Estimates, from a fitted model

Columns: ML-estimated formation enthalpy [eV atom⁻¹]; ML-estimated modulus of rigidity [GPa]; ML-estimated bulk modulus [GPa]
InH6Br3O3 -1.04 8.3 16.5
LuMg2 -0.09 26.7 48.3
CaH$_8$SeO$_8$ -1.31 13.3 29.5
BiIS0.7Se0.3 -0.39 12.2 23.7
Er14Au51 -0.61 37.5 126
CaAl$_2$H$_8$ -0.22 22.7 30.3
LuBr3 (space group C2/m) -2.12 9.0 17.5
In$_2$Nb$_6$Sr$_3$O$_{21}$ -2.87 57 125